crystal  space group  theory  elastic stiffness constant C44 [GPa]
Cu6Mg  R-3  ML-r²SCAN  46.9
SrNb2O2(P2O7)2  P21/c  ML-r2SCAN+U  43.3
LaHo2Mg3Sc3Ge6  Cm  ML-r²SCAN  55.9
Sr2Ag3Sn  Cm  ML-r²SCAN  23.0
PtIn4P4  P1  ML-r²SCAN  37.6
Ba13Ga4Pd2Au3  P2  ML-r2SCAN+rVV10  9.8
C20H20O6  P-1  ML-r2SCAN+rVV10  7.1
SbPS4  I41/acd  ML-r²SCAN  13.2
MgSi  Pbcn  ML-r²SCAN  36.0
ScCuGe  C2/m  ML-r²SCAN  70.7
Mg3GeO5  P4/nmm  ML-r²SCAN  73.6
Sc4Pt7Ge6  Im-3m  ML-r²SCAN  70.9
HgV2(As2O7)2  P-1  ML-r2SCAN+U  34.5
Ra5Ta4O15  P-3m1  ML-r²SCAN  46.9
Hf3ZrZn3Cu23Au6  P1  ML-r²SCAN  53.4
TeSn2Se4  Cc  ML-r2SCAN+rVV10  12.3
Dy2Zr6AlSi5Rh4  Cm  ML-r²SCAN  81.7
La5Zr3Te8  R-3m  ML-r²SCAN  45.9
Ag2GeS3  Imm2  ML-r²SCAN  17.0
Fe5In  Cmmm  ML-r²SCAN  80.6
Ca3Ta3In9Ni21Ag2  Immm  ML-r²SCAN  52.9
V(O2)F4  P-1  ML-r2SCAN+U+rVV10  9.3
TaZn22  I-43m  ML-r²SCAN  47.6
BaLa4Se3S  R3m  ML-r2SCAN+rVV10  46.4
SrGa4Fe2Ni  P1  ML-r²SCAN  45.9
Al2NiRhC2  R-3m  ML-r²SCAN  54.6
YRh2Al2  I4/mmm  ML-r²SCAN  38.5
K6Rb3SrMg9Ti2  P1  ML-r²SCAN  4.9
Ba2SmBiO6  Fm-3m  ML-r²SCAN  52.7
Mg8IrAu2  C2/m  ML-r²SCAN  41.3
ordered V3W0.5Mo1.5  P21/m  ML-r²SCAN  50.7
C9H8O4Se  P-1  ML-r2SCAN+rVV10  8.5